Predictions of a model fitted to DFT for possibly hypothetical materials:

Ge38Si12Te22Se28 glass (at.%) / ML-r²SCAN+D3 (remark: a learned potential made the glass) / energy of formation (E_form): -0.1 eV/atom
amorphous Ga19Si6S75 / ML-r²SCAN+D3 (remark: a learned potential made the glass) / energy of formation (E_form): -0.3 eV/atom